Machine-learning estimates, not calculations

[surrogate HSE06] ferroelectric orthorhombic HfO2, first-neighbour pair formed by Re substituting for Hf and the B_Hf substitutional defect (remark: shallow levels aren't counted): energy of the +2/+1 transition above the valence band top = 2.6 eV
[estimated HSE06] HfZrO4 [Pc], C_Zr substitutional defect and Li substituting for Hf side by side, an ordered alloy (remark: shallow levels aren't counted): energy of the -5/-7 transition above the valence band top = 5.42 eV
[ML-predicted HSE06] α-quartz SiO2, Sr_Si substitutional defect paired with C substituting for O at nearest-neighbour distance (remark: shallow levels aren't counted): -2/-3 ionization level above the VBM = 6.68 eV
[surrogate HSE06] wurtzite GaN [P63mc], nearest-neighbour configuration of Mo on the Ga sublattice and Hf occupying one Ga site (remark: shallow levels aren't counted): +2/+1 level, VBM-referenced = 2.02 eV